| crystal | space group | method | remark | result |
|---|---|---|---|---|
| W (110)/TaSi₂ (101̄1) stack | - | ML-r²SCAN+rVV10 | this method failed a lab check | work of separation 4.46 J/m2 |
| amorphous Y–Sc–La–Hf–O–N (25.9 at.% Y, 11.9 at.% Sc, 3 at.% La, 1.7 at.% Hf, 43.1 at.% O and 14.4 at.% N) | - | ML-r²SCAN+rVV10 | a learned potential made the glass | modulus of elasticity 112 GPa |
| TiO₂ (110) [P4₂/mnm]/PbSe (110) [Fm3̄m] heterojunction | - | ML-r²SCAN+rVV10 with HSE06 band edges | - | band offset VBM(TiO₂) − VBM(PbSe) -3.00 eV |
| MgPt2Co3 | R-3m | ML-r2SCAN meta-GGA | - | estimated E_g 0.00 eV |
| amorphous Y₂₆.₂Sn₄.₉Hf₄.₉Ga₁.₉O₆₂ | - | ML-r²SCAN+rVV10 | a learned potential made the glass | modulus of elasticity 119 GPa |
| (0001)-oriented Sc₈O surface | #164 | an ML model of the study of adsorption in HSE06 (starting from r²SCAN's structures) | - | ΔE_O* (HSE06) -3.72 eV |
| Y₃CuSnS₇ | #173 | ML-r2SCAN meta-GGA | - | shear modulus of elasticity 29.7 GPa |
| Cs₂LiYF₆ | #225 | ML-r²SCAN+rVV10 | - | effective mass (holes) 6.1 mₑ |